Surrogate-model predictions

Compound  Method  Ideal work of separation [J/m2]
B2 TiRe(111) on L12 Ni3Si(111)  estimated r²SCAN+rVV10  4.4
orthorhombic Cu2SnTe3(101) on cubic DyH2(111)  estimated r²SCAN+rVV10  1.3